Surrogate-model predictions

- polar orthorhombic HfO2, nearest-neighbor pair of a Zr_Hf substitution and Mn substituting for Hf: ML-estimated HSE06 (remark: shallow levels aren't counted) thermodynamic 0/-1 level above the valence band 2.14 eV
- 4H-SiC, complex of B in place of one C atom and Sb in place of one Si atom: ML-estimated HSE06 (remark: shallow levels aren't counted) +1/0 charge-state transition energy above the VBM 0.17 eV